Estimated by a model fitted to DFT

Calculations on As on Al's site next to interstitial Fe in α-Al2O3 with estimated HSE06 (remark: shallow levels aren't counted) yield a distance of the +2/+1 level below the conduction band of 4.71 eV. Calculations on a pair made of a substitutional phosphorus dopant and a substitutional vanadium dopant in diamond (C) with ML-estimated HSE06 hybrid DFT (remark: shallow levels aren't counted) yield a trap depth Ec − Et (2+/+) of 4.21 eV. Calculations on Mg in place of one Si atom next to an extra, interstitial O atom in α-quartz SiO2 with surrogate HSE06 (remark: shallow levels aren't counted) yield a E_C − ε(+2/+1) of 6.8 eV. Calculations on K at an interstitial site and the Re-on-Si substitution on neighbouring sites in 3C-SiC with ML-estimated HSE06 (remark: shallow levels aren't counted) yield a ε(+2/+1) measured down from the conduction band edge of 0.96 eV. With ML-estimated HSE06, we obtain for the nearest-neighbour pair of a single O vacancy and Zr on the Sn sublattice in rutile SnO2 (P42/mnm) (remark: shallow levels aren't counted) a CBM-referenced depth of ε(+2/+1) of 0.28 eV.